Learned estimates of DFT results for materials that may not exist (not calculations)

Calculations on β-Ga2O3/β-Al1.5Ga0.5O3 on β-Ga2O3(010) with an ML model of a dielectric-dependent hybrid+SOC (remark: this method failed a lab check) yield a hole barrier from the first layer into the second of 0.13 eV.

Calculations on the junction between La₀.₅Bi₀.₅Ga₀.₂₅Sc₀.₇₅O₃ and PbHf₀.₅Ti₀.₅O₃, (001) orientation, at the in-plane lattice constant of Sr₀.₅Ca₀.₅HfO₃ with an ML model of a dielectric-dependent hybrid+SOC (remark: this method failed a lab check) yield a hole barrier from the first layer into the second of -0.21 eV.

With an ML model of a dielectric-dependent hybrid+SOC, we obtain for the junction between NaTaO₃ and KNbO₃, (001) orientation, at the in-plane lattice constant of AgNbO₃ (remark: this method failed a lab check) a hole barrier from the first layer into the second of -0.24 eV.

Calculations on the junction between La₀.₅Bi₀.₅Al₀.₇₅Sc₀.₂₅O₃ and CaZr₀.₇₅Sn₀.₂₅O₃, (001) orientation, at the in-plane lattice constant of PbSnO₃ with an ML model of a dielectric-dependent hybrid+SOC (remark: this method failed a lab check) yield a hole barrier from the first layer into the second of 0.74 eV.

With an ML model of a dielectric-dependent hybrid+SOC, we obtain for the junction between AgTaO₃ and PbTiO₃, (001) orientation, at the in-plane lattice constant of La₀.₅Bi₀.₅LuO₃ (remark: this method failed a lab check) a hole barrier from the first layer into the second of -0.41 eV.

Calculations on the junction between SrHf₀.₅Ti₀.₅O₃ and CaZrO₃, (001) orientation, at the in-plane lattice constant of Ba₀.₅Ca₀.₅TiO₃ with an ML model of a dielectric-dependent hybrid+SOC (remark: this method failed a lab check) yield a hole barrier from the first layer into the second of 0.23 eV.

Calculations on the junction between PbSn₀.₅Ti₀.₅O₃ and KTa₀.₇₅Nb₀.₂₅O₃, (001) orientation, at the in-plane lattice constant of KNbO₃ with an ML model of a dielectric-dependent hybrid+SOC (remark: this method failed a lab check) yield a hole barrier from the first layer into the second of 0.83 eV.

With an ML model of a dielectric-dependent hybrid+SOC, we obtain for the junction between β-(Al₀.₇₅In₀.₂₅)₂O₃ and β-(Al₀.₂₅Ga₀.₇₅)₂O₃, (001) orientation, at the in-plane lattice constant of β-AlGaO₃ (remark: this method failed a lab check) a hole barrier from the first layer into the second of -0.17 eV.

With an ML model of a dielectric-dependent hybrid+SOC, we obtain for the junction between AgTaO₃ and KTaO₃, (001) orientation, at the in-plane lattice constant of BiAl₀.₂₅Sc₀.₇₅O₃ (remark: this method failed a lab check) a hole barrier from the first layer into the second of 0.74 eV.

With an ML model of a dielectric-dependent hybrid+SOC, we obtain for the junction between LaScO₃ and SrSnO₃, (001) orientation, at the in-plane lattice constant of PrScO₃ (remark: this method failed a lab check) a hole barrier from the first layer into the second of 0.65 eV.

With an ML model of a dielectric-dependent hybrid+SOC, we obtain for the junction between Ba₀.₅Ca₀.₅Hf₀.₂₅Ti₀.₇₅O₃ and Ba₀.₅Sr₀.₅Zr₀.₇₅Hf₀.₂₅O₃, (001) orientation, at the in-plane lattice constant of LaScO₃ (remark: this method failed a lab check) a hole barrier from the first layer into the second of 0.60 eV.

With an ML model of a dielectric-dependent hybrid+SOC, we obtain for the junction between NaTaO₃ and PbZr₀.₂₅Ti₀.₇₅O₃, (001) orientation, at the in-plane lattice constant of KNbO₃ (remark: this method failed a lab check) a hole barrier from the first layer into the second of -1.09 eV.

With an ML model of a dielectric-dependent hybrid+SOC, we obtain for the junction between La₀.₅Bi₀.₅Al₀.₅Sc₀.₅O₃ and LaAl₀.₇₅In₀.₂₅O₃, (001) orientation, at the in-plane lattice constant of LaAl₀.₇₅In₀.₂₅O₃ (remark: this method failed a lab check) a hole barrier from the first layer into the second of 0.77 eV.

Calculations on the junction between β-Al₁.₂₅In₀.₅Ga₀.₂₅O₃ and β-(Al₀.₆₂₅Ga₀.₃₇₅)₂O₃, (2̄01) orientation, at the in-plane lattice constant of β-Ga₂O₃ with an ML model of a dielectric-dependent hybrid+SOC (remark: this method failed a lab check) yield a hole barrier from the first layer into the second of 0.39 eV.

With an ML model of a dielectric-dependent hybrid+SOC, we obtain for the junction between β-Al₀.₇₅In₀.₂₅GaO₃ and β-(Al₀.₂₅Ga₀.₇₅)₂O₃, (010) orientation, at the in-plane lattice constant of β-Al₀.₂₅Ga₁.₇₅O₃ (remark: this method failed a lab check) a hole barrier from the first layer into the second of -0.04 eV.

With an ML model of a dielectric-dependent hybrid+SOC, we obtain for the junction between SrHf₀.₅Sn₀.₅O₃ and SrSnO₃, (001) orientation, at the in-plane lattice constant of NdScO₃ (remark: this method failed a lab check) a hole barrier from the first layer into the second of 0.00 eV.

With an ML model of a dielectric-dependent hybrid+SOC, we obtain for the junction between BiGa₀.₇₅Sc₀.₂₅O₃ and Sr₀.₅Pb₀.₅TiO₃, (001) orientation, at the in-plane lattice constant of SrSnO₃ (remark: this method failed a lab check) a hole barrier from the first layer into the second of -0.13 eV.

With an ML model of a dielectric-dependent hybrid+SOC, we obtain for BiAlO3/AgTaO3 on SrHf0.5Sn0.5O3(001) (remark: this method failed a lab check) a hole barrier from the first layer into the second of -0.01 eV.

With an ML model of a dielectric-dependent hybrid+SOC, we obtain for the junction between La₀.₅Y₀.₅LuO₃ and Ba₀.₅Sr₀.₅HfO₃, (001) orientation, at the in-plane lattice constant of Sr₀.₅Pb₀.₅ZrO₃ (remark: this method failed a lab check) a hole barrier from the first layer into the second of 0.85 eV.

Calculations on the junction between KNbO₃ and NaTaO₃, (001) orientation, at the in-plane lattice constant of NdScO₃ with an ML model of a dielectric-dependent hybrid+SOC (remark: this method failed a lab check) yield a hole barrier from the first layer into the second of 0.24 eV.

With an ML model of a dielectric-dependent hybrid+SOC, we obtain for the junction between β-Al₁.₂₅In₀.₅Ga₀.₂₅O₃ and β-AlIn₀.₂₅Ga₀.₇₅O₃, (2̄01) orientation, at the in-plane lattice constant of β-In₀.₅Ga₁.₅O₃ (remark: this method failed a lab check) a hole barrier from the first layer into the second of 0.05 eV.

Calculations on the junction between AgNbO₃ and LaScO₃, (001) orientation, at the in-plane lattice constant of Ba₀.₅Pb₀.₅Hf₀.₂₅Sn₀.₇₅O₃ with an ML model of a dielectric-dependent hybrid+SOC (remark: this method failed a lab check) yield a hole barrier from the first layer into the second of 0.79 eV.

Calculations on the junction between LaGa₀.₇₅Sc₀.₂₅O₃ and SrSnO₃, (001) orientation, at the in-plane lattice constant of KTa₀.₅Nb₀.₅O₃ with an ML model of a dielectric-dependent hybrid+SOC (remark: this method failed a lab check) yield a hole barrier from the first layer into the second of 0.72 eV.

Calculations on the junction between BiScO₃ and SrTi₀.₇₅Ge₀.₂₅O₃, (001) orientation, at the in-plane lattice constant of KTaO₃ with an ML model of a dielectric-dependent hybrid+SOC (remark: this method failed a lab check) yield a hole barrier from the first layer into the second of 0.60 eV.